Read every value below as a machine-learned estimate of what the stated method would give, not as a calculation or measurement. Some random noise has been added.

Using surrogate HSE06, we find that the binding energy (separated minus paired, all defects neutral) for the Zn interstitial adjacent to Mg occupying one Ge site in SiGe is 2.6 eV.
The impurity-modified work of separation for a film of Nb(110) on YB-ended YB2(11-21) (aluminium diboride structure) with an amount of N equivalent to 0.25 ML at the interface (remark: this method has passed no lab check, and failed one on pairs that react), according to surrogate r2SCAN+rVV10, is 3.5 J/m².
According to surrogate r2SCAN+rVV10, the relaxed separation work (lower of the values for leaving the impurity on the film or on the substrate) for HfO2(111) (baddeleyite structure) coated with Mo(110), with 4.1 atoms/nm² of Cr at the boundary (remark: this method failed a lab check: a work of adhesion's change between two substrates) equals 1.5 J/m².
Q: What is the surrogate HSE06 binding energy (energy released when two neutral defects form a neutral pair) for Ca substituting for Ge and an extra C atom between lattice sites side by side in germanium? A: about 2.1 eV.
